Surrogate-model predictions

| crystal | method | work of separation W$_{sep}$ [J m⁻²] |
|---|---|---|
| TbHg(100)/Pd(100) stack | ML-predicted r2SCAN+rVV10 | 4.4 |
| P63/mmc TiSe(10-10) on I4/mmm In(110) | ML-predicted r2SCAN+rVV10 | 0.84 |